These calculated values have been blurred a little, so none is exact

Task: estimate the approximate hybrid DFT (HSE06) result for Ti on Hf's site next to Y on Hf's site in HfO2 (space group Pca21).
Answer: E_b for Ti_Hf[0] + Y_Hf[0] -> (Ti_Hf–Y_Hf)[0] (positive means attraction) 0.35 eV

Task: estimate the approximate hybrid DFT (HSE06) result for Ti on Zr's site next to interstitial O in monoclinic ZrO2 (space group P21/c).
Answer: E_b for Ti_Zr[0] + O_i[1+] -> (Ti_Zr–O_i)[1+] (positive means attraction) 0.59 eV

Q: What does approximate hybrid DFT (HSE06) give for the Zr–Hf complex (Zr_Al–Hf_Al) in α-alumina?
A: The E_b for Hf_Al[0] + Zr_Al[0] -> (Hf_Al–Zr_Al)[0] (positive means attraction) is 2.08 eV.

Task: estimate the approximate hybrid DFT (HSE06) result for the Mg–La complex (Mg_Hf–La_Zr) in ordered Hf0.5Zr0.5O2 (space group Pc) (ordered mixed crystal).
Answer: E_b for La_Zr[1-] + Mg_Hf[2-] -> (La_Zr–Mg_Hf)[3-] (positive means attraction) -0.29 eV